Surrogate-model predictions

At the ML-estimated HSE06 level, La substituting for Hf in the first coordination shell of substitutional Cu on the Hf site in polar orthorhombic HfO2 (Pca21) shows a binding energy (positive if they attract) (Cu_Hf(0) + La_Hf(0) → Cu_Hf–La_Hf(0)) of 1.35 eV.
According to estimated HSE06, the nearest-neighbour configuration of Te occupying one As site and In at a site normally held by B in cubic BAs has a Fermi-level-dependent binding energy at the valence band's top of -0.11 eV.